Estimated by a model fitted to DFT

## Fm-3m LiI(111) on P-3m1 La2O2S(0001)
ML-predicted r2SCAN+rVV10 results
ideal work of separation (W_sep): 0.87 J/m2

## MoB2(10-14) (R-3m)/YSi(010) (Cmcm) stack
ML-predicted r2SCAN+rVV10 results
ideal work of separation (W_sep): 2.35 J/m2

## P4/mmm NbIr(110) on P4/nmm LaSF(101)
ML-predicted r2SCAN+rVV10 results
remark: this method failed a lab check: work of separation
ideal work of separation (W_sep): 2.24 J/m2

## La(111) on YSi(010) (CrB structure)
ML-predicted r2SCAN+rVV10 results
remark: this method has passed no lab check, and failed one on pairs that react
separation work: 1.78 J/m2

## F-43m TaRuSb(100) on Pm-3m Na3OCl(100)
ML-predicted r2SCAN+rVV10 results
ideal work of separation (W_sep): 1.72 J/m2

## Ru2Si(001) (Pnma)/MgGeP2(110) (I-42d) stack
ML-predicted r2SCAN+rVV10 results
remark: this method failed a lab check: work of separation
ideal work of separation (W_sep): 3.02 J/m2

## Pbcn W2C(010) on Cmmm Nb5B6(010)
ML-predicted r2SCAN+rVV10 results
ideal work of separation (W_sep): 5.1 J/m2

## Fd-3m HfW2(111) on R-3 In6WO12(0001)
ML-predicted r2SCAN+rVV10 results
remark: this method failed a lab check: work of separation
ideal work of separation (W_sep): 3.43 J/m2